Machine-learning estimates, not calculations

Q: What does estimated HSE06 give for interstitial bismuth diffusion in ZrO2 (space group P42/nmc, #137) (tetragonal, 1+ charge state)?
A: The migration barrier is 1.58 eV.

Q: What does ML-HSE06 give for F on O's site next to interstitial Li in rutile SnO2 (space group P42/mnm)?
A: The binding energy (energy released on pairing) for neutral defects is -0.34 eV.

Q: What does ML-estimated r2SCAN give for interstitial arsenic diffusion in TiO2 (space group I41/amd, #141) (anatase, 1- charge state)?
A: The migration barrier is 1.24 eV.

Q: What does estimated HSE06 give for the Mg_Hf-Na_Hf complex in ordered Hf0.5Zr0.5O2 (space group Pc, #7) (modeled as an ordered alloy)?
A: The binding energy (energy released on pairing) for Mg_Hf^{2-} + Na_Hf^{3-} ⇌ (Mg_Hf–Na_Hf)^{5-} is -0.79 eV.

Task: estimate the estimated r2SCAN result for diffusion of nitrogen-site ruthenium via nitrogen vacancies in TiN (space group Fm-3m, #225) (rock-salt).
Answer: migration barrier 3.95 eV

Task: estimate the ML-predicted HSE06 result for the In_Al-Zr_Al complex in α-Al2O3.
Answer: binding energy (energy released on pairing) for In_Al^{2-} + Zr_Al^{-} ⇌ (In_Al–Zr_Al)^{3-} 0.83 eV

Q: What does ML-predicted HSE06 give for Sc on Si's site next to interstitial Mn in 4H-SiC (space group P63mc)?
A: The binding energy (energy released on pairing) for E_F at the VBM is 1.59 eV.

Q: What does surrogate HSE06 give for C on S's site next to interstitial Ni in 2H-WS2 (space group P63/mmc)?
A: The binding energy (energy released on pairing) for E_F at the VBM is 0.79 eV.